Calculated results with some random noise added

monoclinic HfO2, Nb_Hf-V_Hf pair by approximate HSE06 (remark: the host may rearrange around Nb_Hf–v_Hf(0); Nb_Hf–v_Hf can rearrange into a lower defect; the host may rearrange around v_Hf(0)) → binding energy with pair and constituents neutral 1.8 eV
3C-SiC, complex of phosphorus replacing a silicon atom and phosphorus in place of one silicon atom by approximate HSE06 → neutral complex dissociation energy -0.31 eV
silicon, S on Si's site next to interstitial O by approximate HSE06 → neutral complex dissociation energy 1.2 eV
α-quartz SiO2, nearest-neighbor pair of a H interstitial and a Ga atom occupying a Si site by approximate HSE06 → binding energy (positive if they attract) (Ga_Si(0) + H_i(+1) → Ga_Si–H_i(+1)) 0.85 eV
crystalline InGaZnO4, with Ga and Zn ordered in rows, complex of Li replacing a Zn atom and substitutional Zn on the Ga sublattice by approximate HSE06 → binding energy for Li_Zn(0) + Zn_Ga(0) → Li_Zn–Zn_Ga(0) -0.16 eV
wurtzite GaN (space group P63mc), first-neighbour pair formed by Li occupying one Ga site and a single N vacancy by approximate HSE06 → fixed-charge binding energy for Li_Ga(0) + v_N(+1) → Li_Ga–v_N(+1) 2.9 eV
Hf0.5Zr0.5O2 in hafnia's polar orthorhombic form, with Hf and Zr in alternate (001) planes, substitutional Al on the Hf sublattice next to a Ta atom occupying a Hf site by approximate HSE06 → binding energy with pair and constituents neutral 4.25 eV
α-quartz GeO2 (space group P3121), complex of nitrogen on the oxygen site and yttrium on the germanium site by approximate HSE06 (remark: N_O–Y_Ge can rearrange into a lower defect; the host may rearrange around N_O–Y_Ge(+1); Y_Ge can rearrange into a lower defect) → binding energy of the complex formed via N_O(+1) + Y_Ge(0) → N_O–Y_Ge(+1) 2.96 eV
w-AlN, nearest-neighbor pair of Li on the Al site and a C atom occupying a N site by approximate HSE06 (remark: C_N–Li_Al(+2) has rearranged away from the named sites; C_N–Li_Al can rearrange into a lower defect) → energy lowering upon pairing, C_N(+1) + Li_Al(+1) → C_N–Li_Al(+2) 4.07 eV
cubic GaAs, nearest-neighbor pair of an extra, interstitial H atom and S at an As site by approximate HSE06 → neutral complex dissociation energy 1.46 eV
diamond-cubic Ge, complex of Al in place of one Ge atom and substitutional S on the Ge sublattice by approximate HSE06 → reaction energy gain for Al_Ge(-1) + S_Ge(+2) → Al_Ge–S_Ge(+1) 1.1 eV
beta-Si3N4 (space group P63/m), C on Si's site next to a vacancy of N by approximate HSE06 (remark: C_Si–v_N can rearrange into a lower defect) → binding energy with pair and constituents neutral 2.85 eV
hexagonal La2O3, Hf in place of one La atom paired with N at an O site by approximate HSE06 → energy gain upon Hf_La(-1) + N_O(-1) → Hf_La–N_O(-2) 0.31 eV
corundum (Al2O3), C on Al's site next to Ca on Al's site by approximate HSE06 → complex binding energy for total charge 0 1.36 eV
zinc-blende GaSb, Ga_Sb-Si_Sb complex by approximate HSE06 (remark: Ga_Sb(-1) may not be converged) → binding energy (positive if they attract) (Ga_Sb(-1) + Si_Sb(-1) → Ga_Sb–Si_Sb(-2)) -0.37 eV
β-Ga2O3, O interstitial next to a single Ti atom replacing Ga by approximate HSE06 → binding energy (positive if they attract) (between neutral defects) 0.95 eV